Surrogate-model predictions:

ML-DFT (r2SCAN) gives CsAu (cesium auride) (space group Pm3̄m) an ε_inf of 5.3.